Estimates, from a fitted model

The accepted ML-estimated index of refraction of Mn3V4H12N2O16 is 1.8.
Subject: Sc0.4Ga0.6N ML-estimated refractive index
Hi, the value is 2.40.
Worth remembering: Gd2Ni3Mo2H6O13 has an ML-estimated refractive index n of 2.04.